Values estimated by a neural network for known or invented materials (not first-principles results).

| Crystal | Space group | System | Theory | Remark | Result |
|---|---|---|---|---|---|
| monoclinic Cs<sub>2</sub>Ti<sub>2</sub>O<sub>5</sub> | C2/m, monoclinic | - | ML-r2SCAN+U | without LO-TO splitting | top optical phonon 874 cm⁻¹ |
| Hf4Al5Cu4Ag15 | R3m | - | ML-r2SCAN meta-GGA | - | bulk modulus 122 GPa |
| monolayer ZrNCl on ZrSiS | - | - | ML-r2SCAN+rVV10 with HSE06 band edges | this method failed a lab check | electron barrier 0.34 eV |
| triclinic C<sub>14</sub>H<sub>10</sub>O<sub>10</sub> | P-1, triclinic | (1-10) facet, from the bulk band edges | ML-HSE06 hybrid DFT | - | ionization potential 6.68 eV |
| tetragonal Sr<sub>5</sub>U<sub>4</sub>Se | I4/mmm, tetragonal | - | ML-r2SCAN meta-GGA | - | resistivity at 300 K 99 μΩ cm |
| monoclinic Y<sub>2</sub>MgHfO<sub>6</sub> | P2<sub>1</sub>/c, monoclinic | - | ML-r2SCAN+U+rVV10 | - | bulk modulus 168 GPa |
| non-crystalline Hf<sub>0.53</sub>Lu<sub>0.32</sub>Ba<sub>0.15</sub>O<sub>1.188</sub>N<sub>0.335</sub> | - | - | ML-r2SCAN+rVV10 | a learned potential made the glass | formation energy -3.21 eV/atom |
| amorphous Ti47Si28Nb17Ga8 | - | - | ML-r2SCAN meta-GGA | a learned potential made the glass | density 5.34 g/cm³ |
| orthorhombic CoAl<sub>6</sub> | Cmcm, orthorhombic | - | ML-r2SCAN+rVV10, from the Fermi surface | - | mean plasma frequency 4.72 eV |
| orthorhombic Yb<sub>2</sub>RuB<sub>6</sub> | Pbam, orthorhombic | - | ML-r2SCAN meta-GGA | - | estimated band gap 0.00 eV |
| amorphous As72Ta22La6 oxynitride with 29% N | - | - | ML-r2SCAN meta-GGA | a learned potential made the glass | estimated gap with tail states 2.39 eV |
| Ba4SiSb4 | F-43m | - | ML-HSE06 hybrid DFT | - | estimated band gap 0.81 eV |
| triclinic Zn<sub>2</sub>RhF<sub>8</sub> | P1, triclinic | - | ML-r2SCANh | - | estimated band gap 1.67 eV |
| triclinic MgSb<sub>2</sub>Cl<sub>12</sub> | P-1, triclinic | Cl vacancy hopping, ion charge: -1, path: the easiest | ML-r2SCAN+rVV10 on a learned potential's paths | - | migration barrier 0.76 eV |
| NaZnAs | Pnma | - | ML-r2SCAN meta-GGA | - | energy of formation -0.52 eV per atom |
| Mo<sub>3</sub>Si on an a-Al<sub>2</sub>O<sub>3</sub> substrate | - | - | ML-r2SCAN meta-GGA | a learned potential made the glass; this method failed a lab check | effective work function 4.03 eV |
| orthorhombic BaSrMgSbP | Cmc2<sub>1</sub>, orthorhombic | - | ML-r2SCAN+rVV10 | - | energy of formation -1.19 eV per atom |
| amorphous Sb72Sr19Al9 oxynitride with 8% N | - | - | ML-r2SCAN meta-GGA | a learned potential made the glass | formation energy -1.97 eV/atom |
| orthorhombic CaGa<sub>2</sub>Se<sub>4</sub> | Cccm, orthorhombic | - | ML-r2SCAN meta-GGA | - | mean electron mass 0.38 electron masses |
| LiBa2Al(BiF4)2F6 | R3 | (01-15) surface | ML-r2SCAN meta-GGA | - | surface energy 0.49 J/m² |
| LiCs3Mo2O8 | P63mc | - | ML-r2SCAN meta-GGA | without LO-TO splitting | top optical phonon 942 cm⁻¹ |
| orthorhombic ErCuS<sub>2</sub> | Pnma, orthorhombic | Zr<sub>Er</sub> | ML-HSE06 hybrid DFT | further charges may be stable; 4f levels left out | transition level above valence band (+1/0) 1.80 eV |
| non-crystalline 54.3Al<sub>2</sub>O<sub>3</sub>·18.1Y<sub>2</sub>O<sub>3</sub>·27.6SiO<sub>2</sub> | - | - | ML-r2SCAN meta-GGA | a learned potential made the glass | formation energy -3.25 eV/atom |
| MnSiO3 | C2/c | Mn and Si on each other's sites, charge: 0 | ML-r2SCAN+U | - | energy to exchange two nearby atoms 2.28 eV |
| KAtO3 | R3m | - | ML-HSE06 hybrid DFT | - | estimated band gap 2.09 eV |
| non-crystalline 30.6Al<sub>2</sub>O<sub>3</sub>·50.7SiO<sub>2</sub>·18.7Ta<sub>2</sub>O<sub>5</sub> | - | - | ML-r2SCAN+rVV10 | a learned potential made the glass | density 4.11 g/cm³ |
| non-crystalline As<sub>41</sub>Sb<sub>12</sub>Te<sub>36</sub>S<sub>11</sub> | - | - | an ML model of a learned potential | - | density 5.12 g/cm³ |
| tetragonal Hf<sub>2</sub>OsSi<sub>2</sub> | P4/mbm, tetragonal | (201) facet | ML-r2SCAN meta-GGA | - | work function 4.42 eV |
| non-crystalline Si<sub>15</sub>Te<sub>85</sub> | - | - | ML-r2SCAN with HSE06's shift | a learned potential made the glass; this method failed a lab check | estimated Tauc gap 0.71 eV |
| interface of Hg<sub>0.625</sub>Zn<sub>0.375</sub>S<sub>0.8125</sub>Te<sub>0.1875</sub> with Cd<sub>0.875</sub>Mg<sub>0.125</sub>S<sub>0.8125</sub>Te<sub>0.1875</sub>, (001) orientation, at the in-plane lattice constant of Zn<sub>0.0625</sub>Cd<sub>0.9375</sub>S | - | - | ML-HSE06+SOC | this method failed a lab check | electron barrier from the first layer into the second 0.62 eV |
| triclinic Y<sub>2</sub>Si<sub>3</sub> | P-1, triclinic | - | ML-r2SCAN meta-GGA | - | energy of formation -0.73 eV per atom |
| orthorhombic CuGa<sub>2</sub>SeO<sub>3</sub> | I222, orthorhombic | - | ML-HSE06 hybrid DFT | - | estimated band gap 1.69 eV |